- InTa₃I₆O₂₄ (R3): ML-HSE06 refractive index (RI) 1.99
- CdS₀.₁₂₅Se₀.₅₆₂₅Te₀.₃₁₂₅/CdₓMg₁₋ₓSe (x = 0.8125) heterostructure on InP(001): ML-HSE06 with spin–orbit coupling predicted Eg(Cd₀.₈₁₂₅Mg₀.₁₈₇₅Se) 1.69 eV
- Fm-3m CaF2(111) on R-3m Bi2GeTe4(0001): ML-r²SCAN+rVV10 interface dipole 0.05 eV
- Sr₂Y₂Ni₄B₄Rh (Fddd): ML-r2SCAN absorptive part of the interband relative permittivity at 1 eV 28.6
- Sc₄Y₂Ge₂Te₁₁ (P6₃/mmc): ML-r²SCAN+rVV10 mass density 5.28 g/cm³
- Nd₃TbRb₁₂F₂₄ (Pmn2₁): ML-r2SCAN modulus of elasticity 35.7 GPa
- Rh₂GaAlTiY₂ (Fdd2): ML-r2SCAN C33 158 GPa
- HgMnAcCO₆ (110) surface (P1̄), from the bulk band edges: ML-HSE06 electron affinity (EA) 3.67 eV
- Pr2W3O12 (P-421m): ML-r2SCAN maximum shear piezoelectric coefficient d 4.7 pC/N
- Pb₂Rb₂Si₂O₇ (Pmc2₁): ML-r2SCAN max. phonon frequency 1053 cm⁻¹
- Ru₂FeZn₃Zr₃ (Fmm2): ML-r2SCAN σ_abs/V for a small spherical nanoparticle in water at λ = 700–1350 nm 4.25 μm²/μm³
- Cu₃CoMn₂Sc₆ (P6/mmm): ML-r2SCAN DOS at EF 0.69 per eV per atom
- P4/mmm TaRu(111) on Fm-3m CaS(100): ML-r²SCAN+rVV10 with HSE06 band edges (remark: this method failed a lab check) p-type barrier height 2.88 eV
- Sb₃O₈ (Cmmm): ML-r²SCAN+U root mean square (RMS) electron velocity on the Fermi surface 1.81 ×10⁵ m/s
- SnSeCNF (410) surface (Pnma): ML-r²SCAN+rVV10 half the trace of the surface stress tensor (tensile positive) 0.05 N/m
- CuPtRhV (I4̄m2): ML-r2SCAN σ_abs/V for a small spherical nanoparticle in water at λ = 700–1350 nm 2.90 μm²/μm³
- FeZn₃YCa (P3̄m1): ML-r2SCAN spectral reflectance R(λ) at 450 nm 54.6 %
- Al₆Ga₇ (R3̄m): ML-r2SCAN resistivity scaling figure of merit ρλ for the best axis 7.1 ×10⁻¹⁶ Ω m²
- AgTl₂Ba₂GePSe₉ (I4̄2m): ML-r2SCAN r2SCAN Eg w/o SOC 1.22 eV
- Rh₂₁Ru₇U₇C (P6̄2m): ML-r2SCAN energy change from FM to the most stable non-FM ordering 1 meV per magnetic atom
- NiGeTaO₆ (P4₂nm): ML-r²SCAN+U electron effective mass along the c axis 5.5 m_e
- C2H6LiN4O4P (Fdd2): ML-r²SCAN+rVV10 and r²SCAN max. polar LO freq. 3692 cm⁻¹
- Na3KTl2H6 (P-3m1): ML-r2SCAN predicted SOC-corrected minimum direct gap 2.31 eV
- BeMgTe₂ (I4̄2d), Teᵢ defect: ML-HSE06 (remark: further charges may be stable) Ec − ε(+/0) 2.45 eV